Estimates, from a fitted model

# ML-estimated formation enthalpy [eV/atom]; ML-estimated volume per atom V₀ [Å³]; ML-estimated Vickers hardness [HV]; ML-estimated shear modulus μ [GPa]
MgCN (R3m) | -0.40, 12.4, 517, 35
Cs2Ti3O7 | -3.05, 16.4, 517, 33
MgB$_{2}$Au | -0.21, 11.7, 1019, 73
Cs$_{2}$Tm$_{2}$O$_{4}$ | -3.03, 18.0, 471, 47
Cs$_{2}$LiCeCl$_{6}$ | -2.49, 31, 104, 11
monoclinic Cd(ReO$_{4}$)$_{2}$ (C2/m, #12) | -1.58, 16.9, 297, 13
MgCd$_{2}$ | -0.07, 21, 126, 19
HoGaO$_{3}$ | -3.14, 11.6, 1247, 90
SnHf2O6 | -3.22, 11.8, 1087, 110
Na$_{2}$S$_{3}$ | -0.84, 22, 119, 12
Sc$_{3}$Be$_{2}$Br$_{9}$Cl$_{4}$ | -1.85, 30, 128, 7.3
Ti$_{0.92}$Co$_{0.08}$C$_{0.961}$ | -0.93, 10.3, 3186, 190
CrWBr$_{3}$Cl$_{6}$ | -0.97, 27, 129, 8.0
FeCl$_{2.94}$H$_{0.06}$ | -0.99, 23, 143, 10
GaB$_{2}$ | 0.06, 9.4, 1317, 90
La$_{3}$Ge$_{2}$S$_{8}$I | -1.58, 25, 289, 22